Estimates for ideal, clean interfaces

surrogate r²SCAN+rVV10 run on P6/mmm YSi2(10-10) on Fm-3m Pd(111) finished: work of separation = 3.92 J/m²
surrogate r²SCAN+rVV10 run on Pmn21 Ag3PS4(100) on P21/c ZrO2(11-1) finished: work of separation = 0.62 J/m²
surrogate r²SCAN+rVV10 run on Fm-3m Ir2P(110) on a P-3m1 CaCd2As2(0001) substrate (remark: this method failed a lab check: work of separation) finished: work of separation = 1.65 J/m²
surrogate r²SCAN+rVV10 run on P-421c Pd4Se(100) on Fm-3m CdO(100) (remark: this method failed a lab check: work of separation) finished: work of separation = 1.61 J/m²
surrogate r²SCAN+rVV10 run on P42/nmc HfO2(001) on P4/mmm K2PdCl4(001) finished: work of separation = 0.24 J/m²
surrogate r²SCAN+rVV10 run on Im-3m Nb(111) on a P-42_1m BaS3(100) substrate (remark: this method failed a lab check: work of separation) finished: work of separation = 4.05 J/m²
surrogate r²SCAN+rVV10 run on Pm-3m KMgH3(100) on a Fd-3m Ge(100) substrate finished: work of separation = 1.28 J/m²
surrogate r²SCAN+rVV10 run on Fm-3m Au(100) on a Pm-3m CsCl(110) substrate (remark: this method failed a lab check: work of separation) finished: work of separation = 0.46 J/m²
surrogate r²SCAN+rVV10 run on P-3m1 HfTe2(0001) on an Imma Ca3GeO(011) substrate (remark: this method failed a lab check: work of separation) finished: work of separation = 0.8 J/m²
surrogate r²SCAN+rVV10 run on P2_13 RuSi(110) on a Fm-3m Rb2O(110) substrate finished: work of separation = 2.03 J/m²
surrogate r²SCAN+rVV10 run on P6/mmm ThNi2(0001) on a Fm-3m Rh(100) substrate finished: work of separation = 4.43 J/m²
surrogate r²SCAN+rVV10 run on P-3m1 Li2CeP2(0001) on F-43m BN(110) finished: work of separation = 0.88 J/m²
surrogate r²SCAN+rVV10 run on Cmcm YGe(001) on P4/mbm V3B2(201) finished: work of separation = 2.77 J/m²
surrogate r²SCAN+rVV10 run on Pm-3m Sc3InN(110) on Pm-3n Nb3Pt(110) finished: work of separation = 3.33 J/m²
surrogate r²SCAN+rVV10 run on Fm-3m Al(100) on a P-3m1 MgCl2(0001) substrate (remark: this method failed a lab check: work of separation) finished: work of separation = 0.2 J/m²
surrogate r²SCAN+rVV10 run on P4_2/mnm TaO2(101) on a P6_3/mmc Pt2B(0001) substrate finished: work of separation = 2.56 J/m²